Sc₂CuNi₁₆ (R3m); ML-r2SCAN meta-GGA; Poisson's coefficient ν: 0.305
Pt₄CoIr (C2/m); ML-r2SCAN meta-GGA; transport spin polarisation: 0 %
CsNa₂InGaBr₇ (C2/m); ML-r²SCAN+rVV10; electron effective mass for density of states calculations: 1.38 m0
V₃Mo₂Os₃ (Pmmm); ML-revTPSS; Fermi-level density of states: 0.78 per eV per atom
SrRhPdSi₂ (I4̄m2); ML-r2SCAN meta-GGA; electronic density of states N(EF) with SO coupling: 0.616 per eV per atom
TiMg₂Zn (Pmmn); ML-r2SCAN meta-GGA; mean ε2 over 800–2500 nm (interband only, no Drude term): 38.1
Ba3Sr3Ta4Cd2O18 (P-1), (01-3) surface; ML-r2SCAN meta-GGA; estimated surface bandgap Eg: 3.30 eV
Ta₄Co₈SiSn₄ (Imm2); ML-r2SCAN meta-GGA; net spin moment: 0.192 μB/atom
Zr₃Zn₂Al (P4/mmm); ML-r2SCAN meta-GGA; ε2^inter(3 eV): 15.5
Cu7CoF12 (P-1); ML-r²SCAN+U; Pugh's ductility index (B/G): 3.26
sodium perruthenate (I4₁/a); ML-HSE06 hybrid DFT; high-frequency polarizability α∞: 8.9 Å³ per formula unit
NaZn (R3̄m); ML-r²SCAN+rVV10; luminous transmittance T_lum for a 10 nm thin film: 56.7 %